Estimated by a model fitted to DFT

| Compound | System | Theory | Remark | Result |
|---|---|---|---|---|
| β-Ga2O3 | Al substituting for Ga next to a La atom occupying a Ga site | ML-predicted HSE06 | - | complex binding energy, Al_Ga(0) + La_Ga(0) → Al_Ga–La_Ga(0) 0.06 eV |
| wurtzite AlN | nearest-neighbour configuration of the Cr interstitial and a single Fe interstitial | ML-HSE06 | shallow levels aren't counted | transition level above valence band (0/-1) 5.42 eV |